Surrogate-model predictions

monoclinic HfO2 (P21/c), 1NN complex of N substituting for O with Cd occupying one Hf site by surrogate HSE06 (remark: shallow levels aren't counted) → (+4/+3) level measured from the valence band maximum 0.26 eV
ZrO2 (P42/nmc), Sb migration by the interstitial mechanism, tetragonal, charge +1 by estimated r2SCAN → energy barrier for diffusion (excluding formation) 1.26 eV
wurtzite GaN (P63mc), interstitial sodium beside interstitial iron by ML-HSE06 (remark: shallow levels aren't counted) → +3/+2 level below the conduction band minimum 2.73 eV
wurtzite AlN, complex of interstitial hydrogen and a nitrogen interstitial by surrogate HSE06 → pair binding energy at total charge -4 -0.71 eV
SiC (P63mc), Cd migration by the vacancy mechanism, 4H, on Si's site, paired with a vacancy of Si, charge +2 by ML-r2SCAN → activation energy for migration 4.07 eV
θ-Al2O3 (C2/m), Ti occupying one Al site paired with one K atom in place of a host Al atom at nearest-neighbour distance by ML-estimated HSE06 → binding energy with pair and constituents neutral 3.04 eV